{"formula": "(211)-oriented Cs2Zn surface", "sg": "No. 139", "xc": "ML-r2SCAN+rVV10", "work function [eV]": 1.9}